HgMo4O12 (Im-3m, #229) was studied in ML-r2SCAN, where its formation energy per atom equals -1.84 eV per atom.

KBrO3 (11-20) with a Ti3Se4 (10-10) overlayer was studied in ML-r²SCAN+rVV10 with HSE06 band edges (remark: this method failed a lab check), where its n-SBH equals 1.62 eV.